Estimates, from a fitted model

# ML-estimated elastic constant C44 [GPa]; ML-estimated formation enthalpy [eV atom⁻¹]; ML-estimated highest optical phonon frequency [cm⁻¹]; ML-estimated Young modulus [GPa]; ML-estimated thermal conductivity [W/mK]
Pr2Cd9As8: 23.9 -0.48 201 69 1.61
Bi0.8Sr0.2CoO2.92: 65 -1.48 660 160 2.79
Al0.7Y0.3N: 99 -1.65 808 230 6.6
Nb9FeW15: 97 -0.02 299 280 34.3
Ca2Zn17: 43.3 -0.21 250 120 33.9
MnCuSn: 44.7 -0.07 221 100 25.2
Al2Zn11: 34.4 -0.06 285 110 72
RbBaF3: 14.0 -3.64 288 45 1.89
potassium hexachlorotungstate(IV) (K2WCl6) [Fm-3m, No. 225]: 10.0 -1.63 351 20 1.20
KY3Si3: 37.7 -0.69 350 90 3.28
SrBrCl: 13.4 -2.71 195 39 1.10
CsB3: 33.6 -0.03 1354 110 9.2
Fe0.03Zn0.97OP0.08: 45.7 -1.81 667 120 6.5
HClO3: 6.1 -0.28 2107 19 1.63
Sm2Co1.83Ru0.1Cd: 29.8 -0.20 226 75 6.1
EuNi: 20.9 -0.21 162 50 15.3
BaCu(CO3)2: 14.4 -1.91 1585 58 2.21
K3Rb3Ba2I10: 4.07 -1.80 125 14 0.65
LaCsF4: 16.9 -3.98 363 50 1.97
FeNi2B2C: 97 -0.17 929 270 15.7
V6Ga2Cu2SnRu: 72 -0.22 315 200 4.12
In2GeSe: 27.8 -0.29 240 53 2.67
Cd2Ge: 26.4 0.01 144 66 12.1
Nd1.1Sr0.9MnO4: 72 -3.07 608 170 4.03